Estimates from a network trained on simulations for real and hypothetical materials

Cs$_2$Bi$_2$(SeO$_3$)$_3$F$_2$ in Cm, O self-interstitial
functional: ML-HSE
remark: further charges may be stable
ε(+1/0) − E$_v$: 0.81 eV

Pb$_3$Bi$_2$Te$_2$Se$_4$(0001) in R-3m
functional: ML-r2SCAN+rVV10
surface energy σ: 0.16 J m⁻²

intermetallic MgCoRu$_2$(111) in Cmmm
functional: ML-r²SCAN
workfunction: 4.36 eV

RuO$_2$ (110)/Cu (100) interface, lattice match 3
functional: ML-r2SCAN+rVV10
remark: this method failed a lab check
work of separation per unit area: 1.98 J m⁻²

Ba2LaAg5Se6 in Pmc21
functional: ML-GW (G0W0@r2SCAN)
estimated bandgap energy: 2.00 eV

lanthanum titanium nitride (LaTi$_2$N$_3$) in P4$_2$
functional: ML-GGA-PBEsol
bulk elastic modulus: 179 GPa

intermetallic RbGa$_5$(210) in Pmn2$_1$
functional: ML-r²SCAN
C adsorption energy (r2SCAN): 3.48 eV

manganese metal in I-43m, dilute-limit Sb incorporation
functional: ML-r²SCAN
heat of solution ΔH$_{sol}$ from the pure element: -0.29 eV

Hf3Nb3Mn10C4 in Amm2
functional: ML-r²SCAN
free-carrier plasma frequency: 1.35 eV

intermetallic Y$_2$Pd$_3$Pt$_3$ in Pmmm
functional: ML-r²SCAN
free-carrier plasma frequency: 4.66 eV

MgIn$_3$GeN$_5$ in Cmc2$_1$
functional: ML-HSEsol
ΔE$_f$: -0.23 eV per atom

Cu$_3$Sn (100)/CdO (100) Schottky contact
functional: ML-r2SCAN+rVV10 with HSE06 band edges
remark: this method failed a lab check
n-SBH: -0.91 eV

interface of Al$_{0.1875}$Ga$_{0.8125}$As with GaAs$_{0.6875}$P$_{0.3125}$, strained to GaAs (001)
functional: ML-HSE06+SOC
remark: this method failed a lab check
valence band step from the second layer to the first layer: -0.02 eV

Ti in P63/mmc, dilute Au solute
functional: ML-r²SCAN
heat of solution ΔH$_{sol}$ from the pure element: -0.86 eV

BeO in Ibam, (011) surface
functional: ML-r²SCAN
ionisation energy: 7.53 eV

RbSnGeN$_3$O$_{11}$ in C2/c
functional: ML-r²SCAN
high-frequency dielectric constant: 2.69

Al0.625Ga0.375As/Al0.875Ga0.125As on GaP(001)
functional: ML-HSE06+SOC
remark: this method failed a lab check
conduction band step from the first layer to the second layer: -0.15 eV

TiAl$_3$ (112)/AlAsO$_4$ (01-12) Schottky contact
functional: ML-r2SCAN+rVV10 with HSE06 band edges
remark: this method failed a lab check
n-SBH: 1.21 eV

strontium copper oxide (SrCu$_2$O$_2$) in I4$_1$/amd, substitutional Y impurity at the O site, in the growth regime where the defect forms most readily
functional: ML-r2SCAN with HSE06 band edges
remark: further charges may be stable
formation energy (E$_F$ = E$_g$/2): 5.95 eV

In0.5Ga0.5As0.5625Sb0.4375/In0.8125Al0.1875As0.625P0.375 on Zn0.375Cd0.625Se(001)
functional: ML-HSE06+SOC
remark: this method failed a lab check
conduction band step from the first layer to the second layer: 0.02 eV

interface of β-Al$_{0.25}$In$_{0.25}$Ga$_{1.5}$O$_3$ with β-In$_{0.25}$Ga$_{1.75}$O$_3$, strained to β-Al$_{1.25}$Ga$_{0.75}$O$_3$ (010)
functional: an ML model of a dielectric-dependent hybrid+SOC
remark: this method failed a lab check
conduction band step from the first layer to the second layer: -0.24 eV

intermetallic ScInSn$_2$ in P4/mmm
functional: ML-r²SCAN
free-carrier plasma frequency: 6.54 eV

Tl2Cu2PuS4 in C2/m
functional: ML-r²SCAN
ε$_∞$ (r2SCAN): 9.9

MgZnSe2 in Pna21, Ag on Zn's site
functional: ML-r2SCAN+rVV10 with HSE06 band edges
remark: further charges may be stable
ε(0/-1) − E$_v$: 1.00 eV

RhGe/InAlAs$_2$ (110) metal-semiconductor junction
functional: ML-r²SCAN
γ$_{int}$: 0.81 J m⁻²

C8H16Cu4I4S4 in P4/n
functional: ML-r2SCAN+rVV10
bulk elastic modulus: 15.4 GPa

RuAl(110) on LaOCl(001) (matlockite structure)
functional: ML-r2SCAN+rVV10 with HSE06 band edges
n-SBH: 1.74 eV

barium strontium magnesium oxide (BaSrMgO$_3$) in Cc, O monovacancy
functional: ML-DD-RSH-CAM
remark: further charges may be stable
ε(+1/0) − E$_v$: 4.54 eV

La2Al9In8Ni in R3m
functional: ML-r²SCAN
free-carrier plasma frequency: 4.04 eV

amorphous Ga6Te94
functional: ML-r2SCAN with HSE06's shift
remark: a learned potential made the glass; this method failed a lab check
estimated Tauc gap: 0.51 eV

double-layer CeNBr
functional: ML-r2SCAN+rVV10
remark: this method failed a lab check
separation energy per unit area: 0.318 J m⁻²

Cs$_2$Pb(ThO$_3$)$_2$ in R-3m
functional: ML-r²SCAN
conduction-band effective mass: 0.89 m0